Neural-network predictions for materials that may not exist (not first-principles results):

Within ML-r2SCAN+rVV10, the (021) surface of TePdPtS7 (P2) is found to have a surface formation energy of 0.36 J/m2.
Within ML-r2SCAN+rVV10, the (001) face of orthorhombic RbTmCdTe3 (Cmcm) (from the bulk band edges) (remark: 4f levels left out) is found to have an ionization potential (IP) of 4.69 eV.